Calculated results with some random noise added

Ti substituting for Hf beside N substituting for O in HfZrO4 (space group Pc) (an ordered alloy) was studied in approximate HSE06, where its binding energy of the pair in charge state -3 equals -0.4 eV. Within approximate HSE06, interstitial N next to one Y atom in place of a host Al atom in wurtzite AlN is found to have a charge-conserving binding energy for Y_Al(0) + N_i(-3) → Y_Al–N_i(-3) of 0.72 eV. Within approximate HSE06, a nearest-neighbor pair of a Si_Ga substitution and Li on the Ga site in wurtzite GaN (space group P63mc) is found to have a 0/-1 thermodynamic level (from VBM) of 0.72 eV. Within approximate HSE06, As on Ga's site next to As on Ga's site in zinc-blende GaAs (remark: the host may rearrange around As_Ga–As_Ga(0); at or just beyond a band edge in HSE06) is found to have a 0/-2 ionization level above the VBM of 0.92 eV. The 1NN complex of an empty Mo lattice site with the V_Mo defect in bulk 2H-MoS2 was studied in approximate HSE06 (remark: v_Mo–v_Mo can rearrange into a lower defect), where its reaction energy gain for v_Mo(-1) + v_Mo(-1) → v_Mo–v_Mo(-2) equals 2.46 eV. Within approximate HSE06, a complex of one Y atom in place of a host Zr atom and Y at a site normally held by Zr at nearest-neighbour separation in monoclinic ZrO2 is found to have a binding energy (positive if they attract) (between neutral defects) of 0.78 eV. Ga_Si + V_Si complex with charge -2 in 3C-SiC (unpaired electrons: 3) was studied in approximate r2SCAN (remark: The lowest form has the vacancy as far from the guest as the definition allows, so they may repel, and be kept together only by the definition; If the spin changes on the way, to 1 unpaired electrons, the barrier in r2SCAN could be as low as 3.69 eV; If the spin changes on the way, to 1 unpaired electrons, the barrier in HSE06 could be as low as 3.60 eV), where its migration barrier (in all three dimensions) equals 4.05 eV. Li(i) carrying total charge +1 in Al2O3 (space group C2/m) (θ-phase) was studied in approximate HSE06, where its migration barrier (along [0 1 0]) equals 0.53 eV.